Surrogate-model predictions

Crystal  Method  Remark  Work of separation [J/m²]
P42/mnm IrO2 (101) with a Fm-3m TbTe (100) overlayer  ML-estimated r²SCAN+rVV10  -  2.59
Imm2 Cu2GeTe3(101) on P63/mmc InSe(0001)  ML-estimated r²SCAN+rVV10  this method failed a lab check: work of separation  0.33
Pnma NiGe (001) with a P21212 Pd7Se4 (100) overlayer  ML-estimated r²SCAN+rVV10  -  2.56
Pnnm InS (010) with a P6322 BaAl2O4 (0001) overlayer  ML-estimated r²SCAN+rVV10  -  1.1
P4/mmm MnPt (101) with an Im-3m Nb (100) overlayer  ML-estimated r²SCAN+rVV10  -  3.75
P63/mmc Zr3Al3C5 (0001) with a Pm-3m Ti3AlC (111) overlayer  ML-estimated r²SCAN+rVV10  -  3.04
I-42m V3S (100) with a Fm-3m HfC (100) overlayer  ML-estimated r²SCAN+rVV10  -  3.28
I41/amd TbPO4 (100) with a P-3m1 ZrTe2 (0001) overlayer  ML-estimated r²SCAN+rVV10  this method failed a lab check: work of separation  0.27
Nb (110)/α-MoB-structured WB (110)  ML-estimated r²SCAN+rVV10  this method has passed no lab check, and failed one on pairs that react  4.85
I4/mmm WSi2 (110) with a P-421c Pd4Se (100) overlayer  ML-estimated r²SCAN+rVV10  -  3.9
F-43m GaAs (111)B with a Fm-3m LaH2 (111) overlayer  ML-estimated r²SCAN+rVV10  this method failed a lab check: work of separation  2
Fd-3m YRh2 (100) with a Cmcm ScGe2 (010) overlayer  ML-estimated r²SCAN+rVV10  -  3.71